Task: estimate the ML-r2SCAN+rVV10 result for amorphous Nb46La21Co20Sb13 oxide (remark: a learned potential made the glass).
Answer: average cation CN 5.83

Task: estimate the ML-r2SCAN meta-GGA result for SmZnAsO (R-3m).
Answer: ZPE 37.7 meV/atom